# Surrogate-model predictions (not simulated directly)

ML-r2SCAN meta-GGA gives Ga2BeSiN4 (Pmn21) a ρ_calc of 4.9 g/cm3. ML-r²SCAN shifted to the HSE06 gap gives MoK2F8 (C2/m) a n∞ of 1.56. ML-r²SCAN with spin–orbit coupling predicts that Rb2B4O7 (P-1) has a r2SCAN+SOC band gap of 5.4 eV. ML-r2SCAN meta-GGA predicts that Pt2Ra6Se (C2/m) (remark: probably metallic, and in good metals electrons carry most of the heat) has a minimal lattice thermal conductivity (k_min) of 0.20 W/m·K. ML-r2SCAN meta-GGA gives GaInPt4Mg2 (R-3m) an interband imaginary permittivity ε″ at 5 eV of 6.0. ML-r2SCAN meta-GGA predicts that MgNp2N4 (Cmcm) has an elastic stiffness constant C33 of 278 GPa. ML-r²SCAN with HSE06 band edges predicts that Na on K's site in K2GeF6 (P-3m1) (in the growth that favours it most) (remark: further charges may be stable) has a formation energy in the 0 charge state with the Fermi level at the valence band maximum of 0.0 eV. ML-r2SCAN meta-GGA gives Ti2Sc2GdCaSi4 (C2/m) a spin polarization P of the electric current of 12 %. ML-r²SCAN with spin–orbit coupling predicts that C13H10Cl2N2PtSe (P-1) has a VB spin-splitting coefficient α of 0.000 eV Å. ML-r²SCAN+rVV10 shifted to the HSE06 gap gives AuBi2F12 (P-1) a maximum theoretical PV efficiency for a 0.5-micrometer-thick absorber (direct absorption only) of 13 %. ML-r²SCAN+rVV10 predicts that CaMgAs (P3m1) has a hyperbolic bandwidth of 0.15 eV. ML-r2SCAN meta-GGA gives Ba3La2Al28Pd7 (P-42m) a Ranganathan–Ostoja-Starzewski anisotropy index of 0.15.